We used a machine-learned model to estimate what the named method would give for every value below; these are not calculations or measurements. Some random noise has been added.

For C at a site normally held by Si with interstitial Mn as its nearest neighbour in SiGe, ordered as zinc blende (the real alloy is random), the ML-HSE06 binding energy (energy released when two neutral defects form a neutral pair) is 1.09 eV.
When a complex of Sb substituting for Si and an extra C atom between lattice sites at nearest-neighbour separation in silicon is treated with ML-HSE06, the complex binding energy (sum of the two neutral formation energies minus that of the neutral pair) is 1.2 eV.
The short answer is that the ML-HSE06 interstitial trapping energy (energy before capture minus energy after, neutral charge states throughout) for Ge (Fd-3m) containing the Co interstitial attached to a single Si2V defect is 4.39 eV.
Using ML-HSE06, we find that the neutral-pair binding energy (positive when the pair is more stable than its separate neutral parts) for the 1NN complex of an interstitial Mn atom with Ta on a host lattice site in Ge is 1.8 eV.
For the defect in germanium made by adding the Mo_i defect to a cluster of one Zn substituted next to a vacancy, the ML-HSE06 capture energy (drop in energy on adding one neutral interstitial to the neutral cluster) is 2.7 eV.
Question: For Se on the Si sublattice with the Ni_i defect as its nearest neighbour in silicon, what is the pair binding energy (neutral charge states, negative if unbound) in ML-HSE06? Answer: 0.2 eV.
At the ML-HSE06 level, the pair dissociation energy (energy needed to split the neutral pair into isolated neutral defects) for the nearest-neighbour pair of Ca occupying one Ge site and Cu occupying one Ge site in Ge (Fd-3m) is 2.1 eV.
This section concerns SiGe (F-43m) containing the B_i defect and In at a site normally held by Si as nearest neighbours, whose pair dissociation energy (energy needed to split the neutral pair into isolated neutral defects) in ML-HSE06 is 1.26 eV.
With the ML-HSE06 functional, the neutral-interstitial binding energy for interstitial Ta attached to a vacancy whose nearest neighbours include one B in Ge (Fd-3m) works out to 4.9 eV.
For the vacancy-dopant cluster SbSi2V in Ge, the total binding energy (neutral cluster relative to all its separate neutral parts, positive if bound) at the ML-HSE06 level of theory is about 2.07 eV.
The ML-HSE06 functional places the defect-pair binding energy for the Y_Si substitutional defect and O on the Ge sublattice side by side in SiGe, ordered as zinc blende (the real alloy is random) (remark: all defects neutral) at 3.76 eV.
Applied to silicon containing an extra Pd atom between lattice sites attached to a vacancy with two Te on neighbouring lattice sites (remark: all defects neutral), ML-HSE06 gives the incremental interstitial binding energy as about 2.62 eV.
The ML-HSE06 interstitial binding energy (relative to the existing neutral cluster and a distant neutral interstitial, positive if bound) for the defect in germanium made by adding Mn at an interstitial site to the dopant-decorated vacancy PV is about 3.8 eV.
With ML-HSE06, the complex binding energy (sum of the two neutral formation energies minus that of the neutral pair) for a monovacancy immediately neighbouring an interstitial Co atom in silicon is 3.4 eV.
Our ML-HSE06 estimate of the pairing energy (isolated neutral defects minus neutral pair, positive if bound) for SiGe, ordered as zinc blende (the real alloy is random) containing Au substituting for Ge and the Cd_Ge substitutional defect as nearest neighbours is 0.6 eV.
Within ML-HSE06, the interstitial detachment energy (cost of moving the added interstitial far from the cluster, all species neutral) for the dopant-decorated vacancy S4V in silicon with the Cl interstitial attached comes to 2.33 eV.
For the Au_i defect with O occupying one Si site as its nearest neighbour in silicon, we find the ML-HSE06 binding energy (cost of moving the two defects far apart, all species neutral) to be 2.6 eV.
